Formula & Symmetry & Method & Modulus of elasticity in shear [GPa] \\
\hline
Lu$_2$O$_2$S & P4$_1$ & ML-r²SCAN & 61 \\